Learned estimates of DFT results for known or invented materials (not first-principles results):

With ML-r2SCAN with HSE06's shift, we obtain for amorphous La53Mg47 oxide (remark: a learned potential made the glass; this method failed a lab check) an estimated optical gap E_opt from Tauc extrapolation of 4.93 eV.
With ML-r2SCAN+U, we obtain for Sr3SbRuO6 (P2_1/c) a mh of 4.4 m0.
Calculations on Br on S's site in FeGa2Se3S (P1) with ML-hybrid DFT (HSE06) (remark: further charges may be stable) yield a transition level ε(+1/0) measured from the VBM of 1.69 eV.
With an ML model of the study of a defect (r2SCAN+rVV10, against HSE06's band edges), we obtain for H in an interstitial position (H(i)) in titanium disulphide (TiS2) (R-3m) (remark: further charges may be stable) a formation energy of the defect with the Fermi level at mid-gap, under growth conditions that favour it of 0.76 eV.
With ML-DFT (r2SCAN), we obtain for a LaTe/ZnS(110) Schottky junction an interface energy E_int of -0.60 J/m2.
With ML-DFT (r2SCAN), we obtain for Na3Zn2CdAs3 (P21/c) (remark: without LO-TO splitting) a highest-frequency Γ mode without LO–TO splitting of 236 cm⁻¹.
With ML-r2SCAN+rVV10, we obtain for TlIH (P-3) an estimated bandgap energy of 2.50 eV.
With ML-DFT (r2SCAN), we obtain for CrMnB (Fddd) a shear modulus of 190 GPa.
With ML-DFT (r2SCAN), we obtain for YAg6SBrCl6 (P-1) a heat of formation of -1.01 eV atom⁻¹.
With ML-DFT (r2SCAN), we obtain for the (0001) surface of Y8VIn2Ag4Ru3 (P6_3/mmc) a surface energy σ of 1.21 J/m2.
Calculations on a dilute Ru solute in elemental bismuth (Bi) (R-3m) with ML-r2SCAN+rVV10 yield a solution energy E_sol (elemental solute reference) of 2.42 eV.
With ML-DFT (r2SCAN), we obtain for CuMn17As3 (Pm) a bulk modulus of 70 GPa.
With ML-DFT (r2SCAN), we obtain for amorphous Ta0.27Cu0.22B0.51 (remark: a learned potential made the glass) an energy of formation from the elements of -0.17 eV atom⁻¹.
With ML-r2SCAN+rVV10, we obtain for the (100) surface of Ti2Se5 (C2/m) a surface energy σ of 0.20 J/m2.
Calculations on a neutral missing S atom (v(S)) in BaAg2S2 (P-3m1) (μ_S at the S-rich limit) with ML-r2SCAN+rVV10 yield a ΔEf of 2.65 eV.
Calculations on Ag2PbF8 (C2/m) with ML-DFT (r2SCAN) (remark: without LO-TO splitting) yield a highest-frequency Γ mode without LO–TO splitting of 526 cm⁻¹.
Calculations on amorphous Ga0.09As0.2Te0.18S0.53 with an ML model of a learned potential yield a mass per unit volume of 3.68 g/cm^3.
Calculations on Cs2VBr6 (C2/m) with ML-r2SCAN+U+rVV10 yield a mh of 2.32 m0.
With ML-r2SCAN+rVV10, we obtain for amorphous Si0.76Hf0.19Al0.05O1.98 (remark: a learned potential made the glass) a density (d) of 3.37 g/cm^3.
Calculations on the interface between AgMg(110) and ReB2(11−20) with ML-r2SCAN+rVV10 (remark: this method failed a lab check) yield a W_sep of 3.07 J/m2.
Calculations on Y3InO6 (Ibca) with ML-hybrid DFT (HSE06) yield an electronic part of the relative permittivity (εel) of 3.65.
With ML-r2SCAN+rVV10, we obtain for a neutral missing Na atom (v(Na)) in Na6S5 (C2/m) (μ_Na at the Na-rich limit) a ΔEf of 2.85 eV.
With ML-r2SCAN with HSE06's shift, we obtain for amorphous Sb0.05Te0.04Se0.91 (remark: a learned potential made the glass; this method failed a lab check) an estimated optical gap E_opt from Tauc extrapolation of 1.27 eV.
Calculations on LuMgCuAs2 (P3m1) with ML-DFT (r2SCAN) yield a κL (avg., isotopically pure, 300 K, r2SCAN-BTE) of 2.09 W/m-K.